Surrogate-model predictions

When a film of Cr(100) on Ta3AlC2(0001) is calculated with surrogate r²SCAN+rVV10, the interfacial work of separation is 3.8 J m-2.
We ran surrogate r²SCAN+rVV10 on Pnma GeSe(100) on Fm-3m HgF2(111) and found that its interfacial work of separation is 0.6 J m-2.
When a film of TaON(100) on ZnPtF6(01-12) is calculated with surrogate r²SCAN+rVV10, the interfacial work of separation is 1.4 J m-2.
We ran surrogate r²SCAN+rVV10 on Pa-3 PtP2(110) on F-43m GaAs(110) and found that its interfacial work of separation is 1.8 J m-2.
We ran surrogate r²SCAN+rVV10 on a film of Nb4O5(201) on GaSe(0001) [P63/mmc] (remark: this method failed a lab check: work of separation) and found that its interfacial work of separation is 0.5 J m-2.
When a film of Pt3Si(11-1) on Rb2S5(001) is calculated with surrogate r²SCAN+rVV10 (remark: this method failed a lab check: work of separation), the interfacial work of separation is 1.2 J m-2.
We ran surrogate r²SCAN+rVV10 on I4/mmm In(101) on R-3 YI3(0001) (remark: this method failed a lab check: work of separation) and found that its interfacial work of separation is 0.2 J m-2.
We ran surrogate r²SCAN+rVV10 on C2/m NbTe2(10-1) on P4/nmm ZrS(001) and found that its interfacial work of separation is 0.6 J m-2.
When a film of Ta2GaC(0001) on NbIr(101) is calculated with surrogate r²SCAN+rVV10, the interfacial work of separation is 5.2 J m-2.
We ran surrogate r²SCAN+rVV10 on a TiN(001)/MoSi2(110) (molybdenum disilicide structure) stack (remark: this method has passed no lab check, and failed one on pairs that react) and found that its interfacial work of separation is 2 J m-2.
We ran surrogate r²SCAN+rVV10 on a film of Ta2N(0001) on RuAl2(001) (remark: this method failed a lab check: work of separation) and found that its interfacial work of separation is 4.4 J m-2.
We ran surrogate r²SCAN+rVV10 on Pm-3m YAg(110) on Ia-3 Dy2O3(110) (remark: this method failed a lab check: work of separation) and found that its interfacial work of separation is 2 J m-2.
When a film of VRh3(100) on Zr(10-10) is calculated with surrogate r²SCAN+rVV10, the interfacial work of separation is 5 J m-2.
When P-3m1 MgBe2N2(0001) on P63/mmc MgMoN2(10-10) is calculated with surrogate r²SCAN+rVV10, the interfacial work of separation is 1.3 J m-2.
We ran surrogate r²SCAN+rVV10 on a film of MoP2(010) on Na2Se(111) (remark: this method failed a lab check: work of separation) and found that its interfacial work of separation is 0.3 J m-2.
When Cmcm NbB(001) on P-4m2 Si3Ge(112) [diamond structure (110)] is calculated with surrogate r²SCAN+rVV10 (remark: this method failed a lab check: work of separation), the interfacial work of separation is 3.2 J m-2.
When Fm-3m RbBr(100) on R-3m SrNiF6(10-10) is calculated with surrogate r²SCAN+rVV10, the interfacial work of separation is 0.4 J m-2.
When a film of CrO2(110) on cubic CuI(100) is calculated with surrogate r²SCAN+rVV10 (remark: this method failed a lab check: work of separation), the interfacial work of separation is 0.7 J m-2.
We ran surrogate r²SCAN+rVV10 on a TiAl(101)/MoN(10−11) (δ-MoN structure) stack (remark: this method has passed no lab check, and failed one on pairs that react) and found that its interfacial work of separation is 3.9 J m-2.
When a film of Zr3Al3C5(0001) on SrAg5(10-10) is calculated with surrogate r²SCAN+rVV10, the interfacial work of separation is 2 J m-2.
When a film of hexagonal CdSe(0001)A on Fe2O3(0001) is calculated with surrogate r²SCAN+rVV10, the interfacial work of separation is 0.9 J m-2.
When P4/nmm ThOTe(001) on R-3m KSmS2(0001) is calculated with surrogate r²SCAN+rVV10, the interfacial work of separation is 0.2 J m-2.
When a Na(110)/ZrO2(100) (polar orthorhombic hafnia structure) stack is calculated with surrogate r²SCAN+rVV10 (remark: this method failed a lab check: a work of adhesion's change between two substrates), the interfacial work of separation is 0.9 J m-2.
When a film of Ti3AlN(100) on Sb2TeSe2(0001) is calculated with surrogate r²SCAN+rVV10 (remark: this method failed a lab check: work of separation), the interfacial work of separation is 1.6 J m-2.
When a Li(110)/YVO4(100) (zircon structure) stack is calculated with surrogate r²SCAN+rVV10 (remark: this method failed a lab check: a work of adhesion's change between two substrates), the interfacial work of separation is 1.2 J m-2.
When a film of CoGe2(110) on Ta2AlC(0001) is calculated with surrogate r²SCAN+rVV10, the interfacial work of separation is 4.8 J m-2.
We ran surrogate r²SCAN+rVV10 on P41212 SiO2(001) on Fd-3m ZnAl2S4(100) and found that its interfacial work of separation is 2.4 J m-2.
We ran surrogate r²SCAN+rVV10 on P6/mmm La10Si8O3(10-10) on I4/mcm W5Si3(101) and found that its interfacial work of separation is 3.1 J m-2.
We ran surrogate r²SCAN+rVV10 on a film of V(100) on Ti5Si4(101) and found that its interfacial work of separation is 4.2 J m-2.
We ran surrogate r²SCAN+rVV10 on R-3m Ti5Al2C3(0001) on P63/mmc SrIn2P2(0001) (remark: this method failed a lab check: work of separation) and found that its interfacial work of separation is 3 J m-2.
When a film of Cd(0001) on ThIr5(11-21) is calculated with surrogate r²SCAN+rVV10, the interfacial work of separation is 2.8 J m-2.
When a film of CaAg(001) on IrGe(011) is calculated with surrogate r²SCAN+rVV10, the interfacial work of separation is 2.4 J m-2.